Values estimated by a neural network for known or invented materials (not simulated directly)

* amorphous Ge37Sc35La28 oxide: ML-r²SCAN (remark: a learned potential made the glass) formation energy -3.08 eV atom⁻¹
* a-Ga0.06As0.39Se0.55: ML-r2SCAN+D3 (remark: a learned potential made the glass) formation energy -0.09 eV atom⁻¹
* a-Mg0.43Si0.42Sr0.15O1.42: ML-r²SCAN (remark: a learned potential made the glass) formation energy -3.02 eV atom⁻¹
* a-Si0.7La0.25Ti0.05O1.875: ML-r²SCAN (remark: a learned potential made the glass) formation energy -3.14 eV atom⁻¹
* a-Si0.88Y0.12O1.94: ML-r²SCAN (remark: a learned potential made the glass) formation energy -3.01 eV atom⁻¹
* a-Si0.23As0.35Te0.21Se0.15S0.06: ML-r2SCAN+D3 (remark: a learned potential made the glass) formation energy -0.05 eV atom⁻¹
* a-Ge0.33Sb0.2Te0.06S0.41: ML-r2SCAN+D3 (remark: a learned potential made the glass) formation energy -0.10 eV atom⁻¹
* amorphous Si34Sc31Pa25La10 oxide: ML-r²SCAN (remark: a learned potential made the glass) formation energy -3.28 eV atom⁻¹
* amorphous Ga56Sr44 oxide: ML-r²SCAN (remark: a learned potential made the glass) formation energy -2.61 eV atom⁻¹
* a-Ga0.1As0.34Se0.1S0.46: ML-r2SCAN+D3 (remark: a learned potential made the glass) formation energy -0.18 eV atom⁻¹
* a-Ge0.22Si0.06S0.72: ML-r2SCAN+D3 (remark: a learned potential made the glass) formation energy -0.29 eV atom⁻¹
* amorphous Si16Sb4Se56Te24: ML-r2SCAN+D3 (remark: a learned potential made the glass) formation energy -0.16 eV atom⁻¹
* amorphous Ti47As39Ta14 oxynitride with 5% N: ML-r²SCAN (remark: a learned potential made the glass) formation energy -2.43 eV atom⁻¹
* amorphous Ta63As24Ti13 oxynitride with 15% N: ML-r²SCAN (remark: a learned potential made the glass) formation energy -2.38 eV atom⁻¹
* a-SiAlYOxNy (Si:Al:Y = 44:40:16, O:N = 85:15): ML-r²SCAN (remark: a learned potential made the glass) formation energy -2.83 eV atom⁻¹
* a-SiSrAlOxNy (Si:Sr:Al = 63:23:14, O:N = 68:32): ML-r²SCAN (remark: a learned potential made the glass) formation energy -2.42 eV atom⁻¹
* amorphous As87Mg13 oxynitride with 14% N: ML-r²SCAN (remark: a learned potential made the glass) formation energy -1.72 eV atom⁻¹
* a-Al0.51Si0.37Ti0.12O1.745: ML-r²SCAN (remark: a learned potential made the glass) formation energy -3.04 eV atom⁻¹
* a-Ge0.26As0.11Se0.63: ML-r2SCAN+D3 (remark: a learned potential made the glass) formation energy -0.14 eV atom⁻¹
* a-Se–S (60 at.% Se and 40 at.% S): ML-r2SCAN+D3 (remark: a learned potential made the glass) formation energy 0.08 eV atom⁻¹
* a-Si0.78La0.22O1.89: ML-r²SCAN (remark: a learned potential made the glass) formation energy -3.09 eV atom⁻¹
* a-Al0.63Si0.31Sr0.06O1.625: ML-r²SCAN (remark: a learned potential made the glass) formation energy -3.07 eV atom⁻¹
* a-Ga0.17Ge0.1Si0.08S0.65: ML-r2SCAN+D3 (remark: a learned potential made the glass) formation energy -0.51 eV atom⁻¹
* a-Ga0.25Ge0.32Se0.37S0.06: ML-r2SCAN+D3 (remark: a learned potential made the glass) formation energy -0.30 eV atom⁻¹
* amorphous Ti49Si42Y9 oxide: ML-r²SCAN (remark: a learned potential made the glass) formation energy -3.02 eV atom⁻¹
* a-Al0.53Si0.32Ti0.15O1.735: ML-r²SCAN (remark: a learned potential made the glass) formation energy -3.05 eV atom⁻¹
* a-SiYOxNy (Si:Y = 92:8, O:N = 93:7): ML-r²SCAN (remark: a learned potential made the glass) formation energy -2.81 eV atom⁻¹
* amorphous Ti68As32 oxide: ML-r²SCAN (remark: a learned potential made the glass) formation energy -2.51 eV atom⁻¹
* amorphous Al51Si49 oxide: ML-r²SCAN (remark: a learned potential made the glass) formation energy -3.00 eV atom⁻¹
* a-Ga0.42Ge0.06Si0.09Se0.43: ML-r2SCAN+D3 (remark: a learned potential made the glass) formation energy -0.44 eV atom⁻¹
* a-AlMgOxNy (Al:Mg = 95:5, O:N = 82:18): ML-r²SCAN (remark: a learned potential made the glass) formation energy -2.71 eV atom⁻¹
* a-Al0.61Y0.21Si0.18O1.59: ML-r²SCAN (remark: a learned potential made the glass) formation energy -3.24 eV atom⁻¹